# Neural-network predictions (not simulated directly)

With ML-r2SCAN+SOC, we obtain for Cs2NaGaO3 (space group C2/m) a r2SCAN gap with the coupling of 3.58 eV.